These calculated values have been blurred a little, so none is exact.

For a system consisting of kesterite Cu2ZnGeTe4(001) on a tetragonal BaHfN2(001) substrate, the approximate r²SCAN+rVV10 with HSE06 band edges conduction band offset ΔEc (positive if lower in BaHfN2) is -1.13 eV.
For eulytite-type Bi4Ge3O12(100) on a spinel MgIn2S4(100) substrate, the approximate r²SCAN+rVV10 with HSE06 band edges valence band offset ΔEv (positive if lower in MgIn2S4) is about -0.26 eV.
We consider Si0.5Ge0.5 on Ge(001) with a substitutional Mg impurity (Ge or Si site) at the interface (1.55×10¹⁴/cm²) (remark: the alloy is an ordered stand-in), for which the approximate r²SCAN dopant energy at the interface relative to that in bulk Si0.5Ge0.5 is about -0.48 eV.
The transition level ε(-2/-4) measured down from the CBM obtained with approximate HSE06 for the (B_Si–V_N) defect complex in β-silicon nitride (P6_3/m) (remark: B_Si–v_N(-2) has rearranged away from the named sites; B_Si–v_N(-4) can rearrange into a lower defect; the host may rearrange around B_Si–v_N(-4); B_Si–v_N(-4) may not be converged) is about -0.25 eV.
With the approximate r²SCAN (VASP, relaxed) functional, the electron SBH shift for sample 2 of the junction between Si0.5Ge0.5 and amorphous Ti0.50(Si,Ge)0.50 with Se in place of Ge (atomic layer 1, site 3, first coordination shell: 3 Ti, 2 Ge, 1 Si) works out to 0.1 eV.
For Na as an interstitial at the interface of Si0.5Ge0.5 on Si(110) (0.6×10¹⁴ per cm²) (remark: the alloy is an ordered stand-in), the E_seg (from bulk Si) at the approximate r²SCAN level of theory is -0.3 eV.
System: a vertical Mg(OH)2/PbFI heterostructure of monolayers; functional: approximate r²SCAN+rVV10 with HSE06 band edges; conduction band offset ΔEc (positive if lower in PbFI): about 3.45 eV.
If approximate r²SCAN+rVV10 with HSE06 band edges is used for hexagonal ZnS(10-10) [4H polytype] on a perovskite KMgH3(100) substrate, the resulting valence band offset ΔEv (positive if lower in KMgH3) is -0.20 eV.
The energy at the Ge site in bulk Si0.5Ge0.5 relative to the main interface site for a substitutional B impurity (Ge or Si site) at the Si0.5Ge0.5-on-Si(110) interface (1.19×10¹⁴/cm²) (remark: the alloy is an ordered stand-in), according to approximate r²SCAN, is 0.0 eV.
Our approximate HSE06 estimate of the change in the band discontinuities (Si0.5Ge0.5 minus silicon) for a substitutional Sn impurity (Ge or Si site) at the Si0.5Ge0.5-on-Si(111) interface (1.95×10¹⁴/cm²) (remark: the alloy is an ordered stand-in) is 0.00 eV.
The approximate r²SCAN number for the migration barrier for 3D diffusion of diffusion of interstitial Hf in cubic silicon carbide (F-43m, 3C, q=+4) is 2.2 eV.
Based on approximate r²SCAN (VASP, relaxed), the electron SBH shift for the Si/amorphous Ti0.50Si0.50 interface (sample 11) with Se in place of Si at site 3 of layer 1 (neighboring atoms: 6 Ti and 2 Si) is estimated at about 0.0 eV.
The entry for a substitutional B impurity (Ge or Si site) at the Si0.5Ge0.5-on-Si(001) interface (1.69×10¹⁴/cm²) (remark: the alloy is an ordered stand-in) records the approximate r²SCAN transfer energy from bulk Si to bulk Si0.5Ge0.5 as about -0.23 eV.
According to approximate r²SCAN, the dopant energy at the interface relative to that in bulk Si0.5Ge0.5 for Sb in place of Ge or Si at the interface of Si0.5Ge0.5 on Ge(001) (1.55×10¹⁴ per cm²) (remark: the alloy is an ordered stand-in) equals 0.03 eV.
Applied to a substitutional Pb impurity (Ge or Si site) at the Si0.75Ge0.25-on-Si(110) interface (1.19×10¹⁴/cm²) (remark: the alloy is an ordered stand-in), approximate HSE06 gives the E_seg (from bulk Si) as about -0.01 eV.
The approximate HSE06 functional places the Eb (positive means attraction) for neutral defects for the (Ca_Zr–Ti_Zr) defect complex in baddeleyite (zirconium dioxide) (remark: the host may rearrange around Ca_Zr–Ti_Zr(0); the host may rearrange around Ca_Zr(0)) at 0.8 eV.
